Predictions of a model fitted to DFT for materials that may not exist (not simulated directly)

With ML-r2SCAN shifted to the HSE06 gap, we obtain for copper magnesium tin sulfide (space group I-4) a refractive index at long wavelengths of 2.7.